Machine-learning estimates for real and hypothetical materials

We ran ML-r²SCAN on CaPd$_6$Al$_6$ (space group Immm) and found that its ω$_p$ is 4.33 eV.
When the (103) surface plane of Li$_5$Mg (space group Immm) is calculated with an ML model of the study of adsorption in HSE06+D4 (starting from r2SCAN's structures), the adsorption energy of fluorine from HSE06 with the D4 dispersion correction is -2.93 eV.
When a film of Cu(001) on Mo$_2$C(110) is calculated with ML-r2SCAN+rVV10 (remark: this method failed a lab check), the reversible work per unit area to separate the interface into two free surfaces is 3.47 J/m2.
When Al$_2$GeTe (space group I$\bar{4}$2d) is calculated with ML-r²SCAN, the direction-averaged phonon thermal conductivity of the isotopically pure crystal at 300 K from the Boltzmann transport equation with r2SCAN is 24.0 W/(m·K).
We ran an ML model of a learned potential on a-Ge-S-Si-As (37 at.% S, 16 at.% Si and 10 at.% As, balance Ge) and found that its density (d) is 3.23 g cm⁻³.
When Ca4HfN4 (space group P-1) is calculated with ML-r2SCAN+rVV10, the direction-averaged phonon thermal conductivity of the isotopically pure crystal at 300 K from the Boltzmann transport equation with r2SCAN is 6.3 W/(m·K).
When CaSn$_2$N$_2$ (space group R$\bar{3}$m) is calculated with ML-r²SCAN (remark: without LO-TO splitting), the highest phonon wavenumber at q = 0 (without LO–TO splitting) is 540 cm-1.
We ran ML-HSE on PbHoInSe$_3$ (space group Pnma) (remark: 4f levels left out) and found that its predicted VBM–CBM gap is 1.28 eV.
We ran ML-r2SCAN+U on Mn$_2$Nb$_3$Fe$_4$Mo$_4$O$_{24}$ (space group P$\bar{1}$) (remark: without LO-TO splitting) and found that its highest phonon wavenumber at q = 0 (without LO–TO splitting) is 875 cm-1.
When V$_{\mathrm{O}}$ migration in Eu$_{10}$Cu$_9$Ge$_{11}$O$_{18}$ (space group R3) (path: the easiest) is calculated with ML-r2SCAN on a learned potential's paths, the barrier height for migration is 0.90 eV.
When Sm2MgSnO6 (space group P21/c) is calculated with ML-r2SCANh, the static ε$_r$ is 16.4.
When monolayer GaTe on Mg(0001) is calculated with ML-r2SCAN+rVV10, the unrelaxed W$_{sep}$ is 0.23 J/m2.
When Co-Ni-Zr amorphous alloy (32 at.% Ni and 20 at.% Zr, balance Co) is calculated with ML-r²SCAN (remark: a learned potential made the glass; the modulus is about 15% above a fully relaxed glass's), the elastic modulus is 130 GPa.
When RbCl$_2$F$_7$ (space group P$\bar{1}$) is calculated with ML-r²SCAN, the CBM effective mass is 4.0 m0.
When Ge/GaAs$_{1-x}$P$_x$ (x = 0.5625) on Ge(001) is calculated with ML-HSE06+SOC (remark: this method failed a lab check), the CBO (GaAs$_{0.4375}$P$_{0.5625}$ relative to Ge) is 0.17 eV.
We ran an ML model of a learned potential on amorphous As49Y47Ti4 oxide and found that its density (d) is 4.51 g cm⁻³.